ML-HSE06 with spin–orbit coupling predicts that the AlxGa1−xAs (x = 0.75)/AlxGa1−xP (x = 0.875) interface, pseudomorphic on GaAs(001) (remark: this method failed a lab check) has an electron barrier from the first layer into the second of -0.51 eV.
ML-r2SCAN+rVV10 predicts that Ge–Si–As glass (9 at.% Ge, 55 at.% Si and 36 at.% As) (remark: a learned potential made the glass) has a Young's modulus of 73 GPa.
ML-DFT (r2SCAN) predicts that a (110)-oriented Ca2N surface (space group Pbcn, #60) has a work function of 2.69 eV.
ML-r2SCAN+rVV10 with HSE06 band edges predicts that tetragonal FeF2 (101)/cubic TbN (100) (remark: 4f levels left out) has a valence offset (film less substrate) of -0.96 eV.
ML-r2SCAN+rVV10 gives NaBaSbS3 (space group P2_1/c, #14) (remark: without LO-TO splitting) a top optical phonon of 345 cm⁻¹.
ML-r2SCAN+rVV10 with HSE06 band edges predicts that Pm-3m HfIr3(110) on P21/c As2Se3(010) (remark: this method failed a lab check) has an electron barrier of 1.20 eV.
ML-hybrid DFT (HSE06) predicts that PbPt(PO4)2 (space group C2/m, #12) has a predicted band gap of 3.17 eV.
an ML model of a dielectric-dependent hybrid with spin–orbit coupling gives the PbZrO3/SrZrxHf1−xO3 (x = 0.25) interface, pseudomorphic on Sr0.5Pb0.5SnO3(001) (remark: this method failed a lab check) a hole barrier from the first layer into the second of 1.30 eV.